# Output of a DFT surrogate for real and hypothetical materials (not first-principles results)

* Cr2VO6 [P42/mnm], (210) surface: ML-DFT-r2SCAN γ_surf 1.1 J/m2